Surrogate-model predictions

| Compound | Functional | Remark | W_sep [J m⁻²] |
|---|---|---|---|
| cubic LaTe(100) on a rhombohedral Bi(01-12) substrate | ML-r2SCAN+rVV10 | - | 1.29 |
| cubic Ta3Al2C(100) on a cubic LaNi2(100) substrate | ML-r2SCAN+rVV10 | - | 3.85 |
| hexagonal Ti2GaC(0001) on a tetragonal BaSrTi2O6(100) [perovskite (110)] substrate | ML-r2SCAN+rVV10 | this method failed a lab check: work of separation | 2.79 |
| cubic TiRu(110) on a cubic TiW(111) [bcc (111)] substrate | ML-r2SCAN+rVV10 | - | 4.35 |
| cubic TaIr3(100) on a tetragonal VNi3(001) substrate | ML-r2SCAN+rVV10 | - | 5.8 |
| Al-ended Ti2AlC(0001) covered by Y(0001) | ML-r2SCAN+rVV10 | this method has passed no lab check, and failed one on pairs that react | 2.67 |
| tetragonal TaAs(103) on a hexagonal MgB2(10-10) substrate | ML-r2SCAN+rVV10 | - | 2.32 |
| orthorhombic YGe3(001) on a zircon GdVO4(110) substrate | ML-r2SCAN+rVV10 | this method failed a lab check: work of separation | 1.01 |
| CuAu-type NbIr(101) on an orthorhombic perovskite SrNbO3(010) substrate | ML-r2SCAN+rVV10 | - | 2.68 |
| hexagonal Zn(0001) on a rhombohedral KErS2(0001) substrate | ML-r2SCAN+rVV10 | this method failed a lab check: work of separation | 0.3 |
| tetragonal MnIr(110) on a hexagonal Hf(0001) substrate | ML-r2SCAN+rVV10 | - | 4.88 |
| tetragonal Co2B(110) on a hexagonal MoTe2(0001) substrate | ML-r2SCAN+rVV10 | this method failed a lab check: work of separation | 1.65 |